ML-r2SCAN+rVV10 with HSE06 band edges gives Imma NiFe2O4(100) [spinel (110)] contacted by Im-3m W(110) (remark: this method failed a lab check) an n-type barrier height of 0.96 eV. ML-r2SCAN+rVV10 with HSE06 band edges predicts that C2/m Lu2Si2O7(010) contacted by Pm-3m YPd3(110) (remark: this method failed a lab check) has an n-type barrier height of 2.32 eV. ML-r2SCAN+rVV10 with HSE06 band edges predicts that Fm-3m LaMg3(100) on P63/mmc WS2(0001) (remark: this method failed a lab check) has an n-type barrier height of 0.45 eV. ML-r2SCAN+rVV10 with HSE06 band edges predicts that P4/nmm BiOBr(001) contacted by Im-3m V(100) (remark: this method failed a lab check) has an n-type barrier height of -0.51 eV. ML-r2SCAN+rVV10 with HSE06 band edges predicts that Cmcm YGe3(010) on P-4m2 AlInAs2(112) [zincblende (110)] (remark: this method failed a lab check) has an n-type barrier height of 0.70 eV. ML-r2SCAN+rVV10 with HSE06 band edges gives Fm-3m SrTe(100) contacted by Fm-3m Pb(100), coincidence cell 2 (remark: this method failed a lab check) an n-type barrier height of 0.93 eV. ML-r2SCAN+rVV10 with HSE06 band edges predicts that Fm-3m Na2O(110) contacted by Pm-3n Nb3Pt(111) (remark: this method failed a lab check) has an n-type barrier height of 0.19 eV. ML-r2SCAN+rVV10 with HSE06 band edges gives F-43m CdSe(110) contacted by Fm-3m Ni(100) (remark: this method failed a lab check) an n-type barrier height of -0.34 eV. ML-r2SCAN+rVV10 with HSE06 band edges predicts that Pnma PtGe(001) on Pna21 MgSiN2(100) (remark: this method failed a lab check) has an n-type barrier height of 3.24 eV. ML-r2SCAN+rVV10 with HSE06 band edges gives Fm-3m MgO(100) contacted by Pnma ZrPtGe(001) (remark: this method failed a lab check) an n-type barrier height of 3.13 eV. ML-r2SCAN+rVV10 with HSE06 band edges gives P21/m MoTe2(001) on I4/mmm Ba2SnO4(001) (remark: this method failed a lab check) an n-type barrier height of 3.39 eV. ML-r2SCAN+rVV10 with HSE06 band edges gives Pnma MoO3(100) contacted by Pm-3m LaPb3(110) (remark: this method failed a lab check) an n-type barrier height of 0.19 eV. ML-r2SCAN+rVV10 with HSE06 band edges gives R-3 NaBiO3(0001) contacted by P6_3/mmc Os(0001) (remark: this method failed a lab check) an n-type barrier height of -0.64 eV. ML-r2SCAN+rVV10 with HSE06 band edges gives F-43m CdSe(110) contacted by Pa-3 PdAs2(100), coincidence cell 2 (remark: this method failed a lab check) an n-type barrier height of 0.17 eV. ML-r2SCAN+rVV10 with HSE06 band edges gives P2_1/c ZrO2(110) contacted by Pm-3m YPt3(100), coincidence cell 2 (remark: this method failed a lab check) an n-type barrier height of 1.72 eV. ML-r2SCAN+rVV10 with HSE06 band edges gives C2/m Ga4GeO8(20-1) contacted by Pm-3m TaIr3(100) (remark: this method failed a lab check) an n-type barrier height of 0.44 eV. ML-r2SCAN+rVV10 with HSE06 band edges gives P21/m HfTe3(001) on I41/amd GdVO4(100) (remark: this method failed a lab check; 4f levels left out) an n-type barrier height of 1.07 eV. ML-r2SCAN+rVV10 with HSE06 band edges predicts that P-4m2 AlGaAs2(100) [zincblende (110)] contacted by P6_3/mmc Ti(10-10) (remark: this method failed a lab check) has an n-type barrier height of 0.78 eV. ML-r2SCAN+rVV10 with HSE06 band edges gives R-3m YOF(01-12) contacted by I4/mmm In(101) (remark: this method failed a lab check) an n-type barrier height of 2.32 eV. ML-r2SCAN+rVV10 with HSE06 band edges gives Pnma Co2Si(001) on P4/nmm SnO(001) (remark: this method failed a lab check) an n-type barrier height of -0.09 eV. ML-r2SCAN+rVV10 with HSE06 band edges gives P-3m1 SnSe2(0001) contacted by Fm-3m Pb(100) (remark: this method failed a lab check) an n-type barrier height of 0.17 eV. ML-r2SCAN+rVV10 with HSE06 band edges gives C2/c Li3TaO4(001) contacted by P6_3/mmc Pt2B(0001) (remark: this method failed a lab check) an n-type barrier height of 2.63 eV. ML-r2SCAN+rVV10 with HSE06 band edges gives I4_1/amd Mg2NF(001) contacted by Fm-3m Co2MnAl(111) (remark: this method failed a lab check) an n-type barrier height of 1.27 eV. ML-r2SCAN+rVV10 with HSE06 band edges gives P6_3/mmc CaIn2P2(0001) contacted by C2/m Ni3Sn4(20-1) (remark: this method failed a lab check) an n-type barrier height of 1.13 eV. ML-r2SCAN+rVV10 with HSE06 band edges predicts that P6_3mc CdBr2(0001) [4H polytype] contacted by I4/mmm ZrH2(112) (remark: this method failed a lab check) has an n-type barrier height of -0.10 eV. ML-r2SCAN+rVV10 with HSE06 band edges gives Pnma TiSi(110) on Pnma SrCaSn(100) (remark: this method failed a lab check) an n-type barrier height of 0.36 eV. ML-r2SCAN+rVV10 with HSE06 band edges gives I4/mmm Sr2TiO4(001) contacted by P4_2/mnm Ti2N(210), coincidence cell 2 (remark: this method failed a lab check) an n-type barrier height of -0.13 eV. ML-r2SCAN+rVV10 with HSE06 band edges gives Fm-3m LaSe(100) on P61 In2Se3(10-10) (remark: this method failed a lab check) an n-type barrier height of 0.18 eV. ML-r2SCAN+rVV10 with HSE06 band edges gives R-3m CdCl2(0001) contacted by C2/m Ni3Sn4(20-1), coincidence cell 2 (remark: this method failed a lab check) an n-type barrier height of 0.42 eV. ML-r2SCAN+rVV10 with HSE06 band edges predicts that Fm-3m Ag(110) on R-3m RbLaS2(10-14) (remark: this method failed a lab check) has an n-type barrier height of 0.86 eV. ML-r2SCAN+rVV10 with HSE06 band edges predicts that Imma BaAg2(011) on I-4 ZnAl2Se4(100) (remark: this method failed a lab check) has an n-type barrier height of 0.99 eV. ML-r2SCAN+rVV10 with HSE06 band edges gives C2/c CaGa4O7(100) contacted by P6_3/mmc Tc(0001) (remark: this method failed a lab check) an n-type barrier height of 1.10 eV.